Estimates for ideal, clean interfaces

{"compound": "Fd-3m LiZn(100) on C2/m Ga2O3(100)", "method": "ML-estimated r²SCAN+rVV10", "remark": "this method failed a lab check: work of separation", "ideal work of separation (W_sep) [J m⁻²]": 1.23}
{"compound": "Pt2Si3(0001) on an AuSn4(001) substrate", "method": "ML-estimated r²SCAN+rVV10", "ideal work of separation (W_sep) [J m⁻²]": 2.06}
{"compound": "PdGa(111) on a ThRh3(111) substrate", "method": "ML-estimated r²SCAN+rVV10", "ideal work of separation (W_sep) [J m⁻²]": 3.19}
{"compound": "Ta2Si(101) on a LaOF(001) substrate", "method": "ML-estimated r²SCAN+rVV10", "remark": "this method failed a lab check: work of separation", "ideal work of separation (W_sep) [J m⁻²]": 1.51}